# Surrogate-model predictions (not first-principles results)

When Ti$_{3}$Al (20$\bar{2}$1) (P6$_{3}$/mmc) on top of In (101) (I4/mmm) is calculated with ML-r2SCAN+rVV10 (remark: this method failed a lab check), the work of separation is 2.47 J/m².
When MgF$_{2}$ (100) (P4$_{2}$/mnm) on top of SrSb$_{2}$O$_{6}$ (10$\bar{1}$2) (P$\bar{3}$1m) is calculated with ML-r2SCAN+rVV10 (remark: this method failed a lab check), the work of separation is 0.89 J/m².
When Pd (110) (Fm$\bar{3}$m) on top of HoRh (111) (Pm$\bar{3}$m) is calculated with ML-r2SCAN+rVV10 (remark: this method failed a lab check), the work of separation is 4.30 J/m².
When Ta (111) (Im$\bar{3}$m) on top of KNdS$_{2}$ (10$\bar{1}$4) (R$\bar{3}$m) is calculated with ML-r2SCAN+rVV10 (remark: this method failed a lab check), the work of separation is 1.49 J/m².
We ran ML-r2SCAN+rVV10 on ScF$_{3}$ (110) (Pm$\bar{3}$m) on top of Y$_{3}$TaO$_{7}$ (100) (C222$_{1}$), coincidence cell 3 (remark: this method failed a lab check) and found that its work of separation is 1.53 J/m².
We ran ML-r2SCAN+rVV10 on Fm-3m Ag(111) on R-3m Ba3V2O8(0001), fit 2 (remark: this method failed a lab check) and found that its work of separation is 0.41 J/m².
When I-43d Th3P4(110) on Pm-3m CsPbBr3(100) is calculated with ML-r2SCAN+rVV10 (remark: this method failed a lab check), the work of separation is 1.00 J/m².
We ran ML-r2SCAN+rVV10 on Nb$_{3}$B$_{2}$ (111) (P4/mbm) on top of LaB$_{6}$ (111) (Pm$\bar{3}$m) (remark: this method failed a lab check) and found that its work of separation is 3.17 J/m².
When I41/amd Sn(110) on I4/mcm W2B(101), fit 3 is calculated with ML-r2SCAN+rVV10 (remark: this method failed a lab check), the work of separation is 3.06 J/m².
We ran ML-r2SCAN+rVV10 on Pm-3m CoAl(111) on Pnma GeSe(001) (remark: this method failed a lab check) and found that its work of separation is 2.71 J/m².
When LaMg$_{2}$ (100) (Fd$\bar{3}$m) on top of Bi (0001) (R$\bar{3}$m) is calculated with ML-r2SCAN+rVV10 (remark: this method failed a lab check), the work of separation is 1.46 J/m².
When AlAs (110) (F$\bar{4}$3m) on top of BaZnO$_{2}$ (0001) (P3$_{1}$21) is calculated with ML-r2SCAN+rVV10 (remark: this method failed a lab check), the work of separation is 1.70 J/m².
We ran ML-r2SCAN+rVV10 on PdTe$_{2}$ (0001) (P$\bar{3}$m1) on top of NdN (100) (Fm$\bar{3}$m) (remark: this method failed a lab check) and found that its work of separation is 0.81 J/m².
We ran ML-r2SCAN+rVV10 on P63cm GdInO3(10-10) on R-3m NaRhO2(0001) (remark: this method failed a lab check) and found that its work of separation is 1.30 J/m².
We ran ML-r2SCAN+rVV10 on ZnSnP$_{2}$ (110) (I$\bar{4}$2d) on top of TiNiSn (110) (F$\bar{4}$3m) (remark: this method failed a lab check) and found that its work of separation is 2.62 J/m².
When P63/mmc Ti(0001) on Fm-3m Pd(111) is calculated with ML-r2SCAN+rVV10 (remark: this method failed a lab check), the work of separation is 5.89 J/m².